Estimates from a network trained on simulations for real and hypothetical materials

amorphous Al57Si25K18 oxide
functional: ML-r²SCAN+rVV10
remark: a learned potential made the glass
formation energy: -3.05 eV/atom

amorphous Sb12Ge11Te66Se11
functional: ML-r²SCAN+rVV10
remark: a learned potential made the glass
formation energy: 0.03 eV/atom

glassy Hf-Al-Zr-Si-O (cation ratio Hf:Al:Zr:Si = 67:14:9:10)
functional: ML-r²SCAN+rVV10
remark: a learned potential made the glass
formation energy: -3.58 eV/atom

glassy germanium-antimony-tellurium (15 at.% Ge, 26 at.% Sb and 59 at.% Te)
functional: ML-r²SCAN+rVV10
remark: a learned potential made the glass
formation energy: 0.03 eV/atom

glassy zirconium-selenium (14 at.% Zr and 86 at.% Se)
functional: ML-r²SCAN+rVV10
remark: a learned potential made the glass
formation energy: -0.31 eV/atom

glassy B₂₀.₄Si₂₀.₄O₃₄.₉N₂₄.₃
functional: ML-r²SCAN+rVV10
remark: a learned potential made the glass
formation energy: -1.94 eV/atom

glassy germanium-arsenic-selenium (4 at.% Ge, 57 at.% As and 39 at.% Se)
functional: ML-r²SCAN+rVV10
remark: a learned potential made the glass
formation energy: 0.01 eV/atom

glassy germanium-sulfur (64 at.% Ge and 36 at.% S)
functional: ML-r²SCAN+rVV10
remark: a learned potential made the glass
formation energy: -0.04 eV/atom

glassy arsenic-antimony-tellurium (50 at.% As, 8 at.% Sb and 42 at.% Te)
functional: ML-r²SCAN+rVV10
remark: a learned potential made the glass
formation energy: 0.11 eV/atom

glassy tin-tellurium-oxygen (30 at.% Sn, 52 at.% Te and 18 at.% O)
functional: ML-r²SCAN+rVV10
remark: a learned potential made the glass
formation energy: -0.30 eV/atom

amorphous W37Se37S18Te8
functional: ML-r²SCAN+rVV10
remark: a learned potential made the glass
formation energy: -0.40 eV/atom

glassy phosphorus-tellurium-selenium (8 at.% P, 38 at.% Te and 54 at.% Se)
functional: ML-r²SCAN+rVV10
remark: a learned potential made the glass
formation energy: 0.09 eV/atom

glassy B-Ge-O (cation ratio B:Ge = 54:46)
functional: ML-r²SCAN+rVV10
remark: a learned potential made the glass
formation energy: -2.13 eV/atom

glassy iron-cobalt-boron-tellurium (41 at.% Fe, 29 at.% Co, 23 at.% B and 7 at.% Te)
functional: ML-r²SCAN
remark: a learned potential made the glass
formation energy: 0.03 eV/atom

glassy La₃₅.₁W₇.₇O₂₀N₃₇.₂
functional: ML-r²SCAN+rVV10
remark: a learned potential made the glass
formation energy: -2.17 eV/atom

glassy selenium-sulfur (87 at.% Se and 13 at.% S)
functional: ML-r²SCAN+rVV10
remark: a learned potential made the glass
formation energy: 0.10 eV/atom

amorphous Hf83Co14Al3 oxide
functional: ML-r²SCAN+rVV10
remark: a learned potential made the glass
formation energy: -3.51 eV/atom

glassy germanium-arsenic-tellurium (18 at.% Ge, 48 at.% As and 34 at.% Te)
functional: ML-r²SCAN+rVV10
remark: a learned potential made the glass
formation energy: 0.10 eV/atom

glassy Al-Zr-Ta-O (cation ratio Al:Zr:Ta = 56:26:18)
functional: ML-r²SCAN+rVV10
remark: a learned potential made the glass
formation energy: -3.30 eV/atom

glassy zirconium-arsenic-selenium-sulfur (7 at.% Zr, 34 at.% As, 44 at.% Se and 15 at.% S)
functional: ML-r²SCAN+rVV10
remark: a learned potential made the glass
formation energy: -0.19 eV/atom

glassy Ba-Al-O (cation ratio Ba:Al = 53:47)
functional: ML-r²SCAN+rVV10
remark: a learned potential made the glass
formation energy: -3.18 eV/atom

glassy Y-Al-Hf-Si-O (cation ratio Y:Al:Hf:Si = 34:26:23:17)
functional: ML-r²SCAN+rVV10
remark: a learned potential made the glass
formation energy: -3.53 eV/atom

glassy P/Mg/K-doped SiO₂ (11 cation % P, 8 cation % Mg and 5 cation % K)
functional: ML-r²SCAN+rVV10
remark: a learned potential made the glass
formation energy: -2.88 eV/atom

amorphous Cu52Y28Ge20 oxide
functional: ML-r²SCAN+rVV10
remark: a learned potential made the glass
formation energy: -2.21 eV/atom

amorphous Nb80Al14Ge6 oxide
functional: ML-r²SCAN+rVV10
remark: a learned potential made the glass
formation energy: -2.82 eV/atom

glassy germanium-phosphorus-tellurium (16 at.% Ge, 21 at.% P and 63 at.% Te)
functional: ML-r²SCAN+rVV10
remark: a learned potential made the glass
formation energy: 0.13 eV/atom

glassy Ga-Sn-Ta-O (cation ratio Ga:Sn:Ta = 43:33:24)
functional: ML-r²SCAN+rVV10
remark: a learned potential made the glass
formation energy: -2.19 eV/atom

non-crystalline nickel-cobalt-boron (60 at.% Ni, 7 at.% Co and 33 at.% B)
functional: ML-r²SCAN
remark: a learned potential made the glass
formation energy: -0.13 eV/atom

glassy Ti-Al-Si-O (cation ratio Ti:Al:Si = 47:32:21)
functional: ML-r²SCAN+rVV10
remark: a learned potential made the glass
formation energy: -3.18 eV/atom

glassy B-Si-Ca-O (cation ratio B:Si:Ca = 44:42:14)
functional: ML-r²SCAN+rVV10
remark: a learned potential made the glass
formation energy: -2.84 eV/atom

glassy phosphorus-carbon-hydrogen (12 at.% P, 33 at.% C and 55 at.% H, density 2.242 g/cm³)
functional: ML-r²SCAN+rVV10
remark: a learned potential made the glass
formation energy: 0.07 eV/atom

glassy Hf₂₂.₂Al₁₉O₃₀.₆N₂₈.₂
functional: ML-r²SCAN+rVV10
remark: a learned potential made the glass
formation energy: -2.52 eV/atom